Estimates, from a fitted model

For each compound: ML-estimated atomic volume [Å³]; ML-estimated formation enthalpy [eV/atom]
Th5U3S8 [R-3m]: 22.4 -1.96
intermetallic ThMn2Sn: 20.9 -0.36
UBe2As2O10: 13.53 -2.36
NpB8S17: 21.4 -0.59
UAs2O9: 15.33 -2.00
ZnH3CuPaO4: 10.59 -1.75
uranium copper selenide UCuSe4: 23.5 -0.85
Li2U3N2O15 [#141]: 14.29 -2.25
intermetallic USn: 26.6 -0.32
calcium uranium oxide CaU3O: 22.2 -0.99
La4ThBe13In21Pt10: 18.63 -0.52
C4CuU3: 13.60 -0.37
NpSc8B2Br10C4: 21.0 -1.50
intermetallic Pu(CaAl2)4: 22.4 -0.38
potassium uranium gold oxide KUAuO5: 16.56 -2.18
H5Pa3O10: 10.99 -2.67
intermetallic Lu0.99Th0.01: 29.6 -0.12
KThCs5O11F: 21.4 -1.81
intermetallic ThPdSn [#216]: 25.1 -0.94
ThSnAu: 25.2 -0.76
Cs2US4: 32.7 -1.60